## Li3TbSe3 in #148, (0001) surface
ML-r2SCAN results
remark: 4f levels left out
ionization potential: 4.86 eV

## SrCO3 in Pmmn, (111) surface
ML-r2SCAN results
ionization potential: 5.69 eV

## Na21CuP2O16 in #136, (001) surface
ML-r2SCAN results
ionization potential: 2.04 eV

## BSiSe in #29, (010) surface
ML-r2SCAN results
ionization potential: 5.20 eV

## Cd2ZnS3 in #9, (010) surface
ML-r2SCAN+rVV10 results
ionization potential: 6.30 eV

## Zn2SiS4 in I-4, (110) surface
ML-r2SCAN+rVV10 results
ionization potential: 6.49 eV

## Ge2S in #96, (104) surface
ML-r2SCAN results
ionization potential: 5.05 eV

## MoAl2S4 in R-3m, (10-11) surface
ML-r2SCAN+rVV10 results
ionization potential: 5.16 eV

## Fr2KScF6 in #225, (111) surface
ML-r2SCAN results
ionization potential: 6.05 eV

## Lu2Zn4HfO4Se5 in #21, (601) surface
ML-r2SCAN results
ionization potential: 5.55 eV

## YLuO3 in #62, (121) surface
ML-r2SCAN results
ionization potential: 5.90 eV

## Cs2RbGa3I9 in #14, (110) surface
ML-r2SCAN+rVV10 results
ionization potential: 5.70 eV

## Cu2ZnSiS4 in #121, (102) surface
ML-r2SCAN results
ionization potential: 5.34 eV

## BaSiTeSe2 in #62, (100) surface
ML-r2SCAN+rVV10 results
ionization potential: 5.13 eV

## Pt2TiO6 in #10, (101) surface
ML-r2SCAN results
ionization potential: 6.75 eV

## Si3BN in P63cm, (11-20) surface
ML-r2SCAN results
ionization potential: 4.95 eV